(010)-oriented Hg₃S₂Se surface (Cc); ML-r²SCAN; γ_surf 0.20 J m⁻²
(001)-oriented Br₅Pb₂Rb surface (I4/mcm); ML-r2SCAN+rVV10; γ_surf 0.25 J m⁻²
(0001)-oriented B₄C₃FeSi₃ surface (P3m1); ML-r²SCAN; γ_surf 2.27 J m⁻²
(0001)-oriented NRuW₂ surface (P6̄m2); ML-r²SCAN; γ_surf 2.43 J m⁻²
(112)-oriented FeO₄P surface (Cmcm); ML-r²SCAN; γ_surf 0.64 J m⁻²
ZnGa2HfS6 (P-1), (112) surface; ML-r2SCAN+rVV10; γ_surf 0.51 J m⁻²
(103)-oriented β-Ir₂PrSi₂ surface; ML-r²SCAN; γ_surf 1.73 J m⁻²
WMo3C6 (P63/mcm), (11-23) surface; ML-r²SCAN; γ_surf 3.07 J m⁻²